KTa0.25Nb0.75O3–PbTiO3 heterointerface on BiInO3(001)
functional: an ML model of a dielectric-dependent hybrid + SOC
remark: this method failed a lab check
hole barrier from KTa0.25Nb0.75O3 into PbTiO3: -0.70 eV